Estimated by a model fitted to DFT

Cu(111)/Li2CN2(101) stack | ML-estimated r2SCAN+rVV10 (remark: this method failed a lab check: work of separation) | ideal work of separation (W_sep) 0.56 J/m^2
NbGe2(0001)/RuAl(110) stack | ML-estimated r2SCAN+rVV10 | ideal work of separation (W_sep) 4.16 J/m^2
Ga2Se3(010)/cubic C(110) stack | ML-estimated r2SCAN+rVV10 | ideal work of separation (W_sep) 1.16 J/m^2
Fm-3m ZrN(100) on P-3m1 Ho2O2Se(0001) | ML-estimated r2SCAN+rVV10 (remark: this method failed a lab check: work of separation) | ideal work of separation (W_sep) 1.85 J/m^2
Sc(0001)/Ga-terminated 211 MAX-structured Ti2GaC(0001) interface | ML-estimated r2SCAN+rVV10 (remark: this method has passed no lab check, and failed one on pairs that react) | separation work 3.41 J/m^2
Ta2C(0001)/CaZn2As2(0001) stack | ML-estimated r2SCAN+rVV10 (remark: this method failed a lab check: work of separation) | ideal work of separation (W_sep) 2.6 J/m^2
Pd(110)/Ge(100) stack | ML-estimated r2SCAN+rVV10 (remark: this method failed a lab check: work of separation) | ideal work of separation (W_sep) 4.25 J/m^2
δ-NbN(100)/Li(111) stack | ML-estimated r2SCAN+rVV10 | ideal work of separation (W_sep) 1.8 J/m^2
Ccce AuSn4(010) on Pmn21 Te2SO7(010) | ML-estimated r2SCAN+rVV10 (remark: this method failed a lab check: work of separation) | ideal work of separation (W_sep) 0.22 J/m^2
BaAg5(0001)/Cu2ZnSiS4(110) stack | ML-estimated r2SCAN+rVV10 (remark: this method failed a lab check: work of separation) | ideal work of separation (W_sep) 0.93 J/m^2
Fm-3m RbCl(100) on Pm-3m Mg3NF3(100) | ML-estimated r2SCAN+rVV10 | ideal work of separation (W_sep) 0.39 J/m^2
BaAg5(10-10)/TiW(100) [bcc (100)] stack | ML-estimated r2SCAN+rVV10 | ideal work of separation (W_sep) 2.51 J/m^2
Pb(100)/GaAsO4(01-12) stack | ML-estimated r2SCAN+rVV10 (remark: this method failed a lab check: work of separation) | ideal work of separation (W_sep) 0.73 J/m^2
Fd-3m NdMg2(100) on P3121 BaZnO2(01-12) | ML-estimated r2SCAN+rVV10 (remark: this method failed a lab check: work of separation) | ideal work of separation (W_sep) 1.85 J/m^2
Pt2Te3(0001)/Bi2O2S(021) stack | ML-estimated r2SCAN+rVV10 (remark: this method failed a lab check: work of separation) | ideal work of separation (W_sep) 0.32 J/m^2
CaAg(010)/PbCl2(001) stack | ML-estimated r2SCAN+rVV10 (remark: this method failed a lab check: work of separation) | ideal work of separation (W_sep) 1.01 J/m^2
DyNiSb(100)/NaI(110) stack | ML-estimated r2SCAN+rVV10 | ideal work of separation (W_sep) 0.67 J/m^2
La(111) on Ta-ended Ta2B(001) (CuAl2 structure) | ML-estimated r2SCAN+rVV10 (remark: this method has passed no lab check, and failed one on pairs that react) | separation work 2.77 J/m^2
Y2BiO2(001)/PtIn2(111) stack | ML-estimated r2SCAN+rVV10 | ideal work of separation (W_sep) 2.23 J/m^2
Fddd TiSi2(111) on Cmc21 Ag2GeS3(110) | ML-estimated r2SCAN+rVV10 (remark: this method failed a lab check: work of separation) | ideal work of separation (W_sep) 1.29 J/m^2
V3Sn(100)/NbSb2(001) stack | ML-estimated r2SCAN+rVV10 | ideal work of separation (W_sep) 3.29 J/m^2
TiTe2(0001)/In2Ge2O7(110) stack | ML-estimated r2SCAN+rVV10 (remark: this method failed a lab check: work of separation) | ideal work of separation (W_sep) 0.32 J/m^2
In(110)/CdP2(100) stack | ML-estimated r2SCAN+rVV10 (remark: this method failed a lab check: work of separation) | ideal work of separation (W_sep) 0.8 J/m^2
LuRh2(110)/ZrSi(001) stack | ML-estimated r2SCAN+rVV10 | ideal work of separation (W_sep) 4.35 J/m^2
F-43m CdSe(100) on P42/mnm MgF2(100) | ML-estimated r2SCAN+rVV10 | ideal work of separation (W_sep) 0.27 J/m^2
AlB2(0001)/Pd7Se4(110) stack | ML-estimated r2SCAN+rVV10 | ideal work of separation (W_sep) 3.26 J/m^2
NbIr(101)/SbI3(0001) stack | ML-estimated r2SCAN+rVV10 (remark: this method failed a lab check: work of separation) | ideal work of separation (W_sep) 1.15 J/m^2
Ti2InN(0001)/ErAs(100) stack | ML-estimated r2SCAN+rVV10 | ideal work of separation (W_sep) 2.63 J/m^2
Pm-3m PaIr3(111) on P-62m Pd2Si(11-21) | ML-estimated r2SCAN+rVV10 | ideal work of separation (W_sep) 3.66 J/m^2
V3B4(001)/ScPt3(100) stack | ML-estimated r2SCAN+rVV10 | ideal work of separation (W_sep) 4.8 J/m^2
Ti(0001) on Ta2O5(111) (B-type pentoxide structure) | ML-estimated r2SCAN+rVV10 (remark: this method failed a lab check: a work of adhesion's change between two substrates) | separation work 3.2 J/m^2
Pnma CoB(210) on F-43m InSb(110) | ML-estimated r2SCAN+rVV10 (remark: this method failed a lab check: work of separation) | ideal work of separation (W_sep) 1.46 J/m^2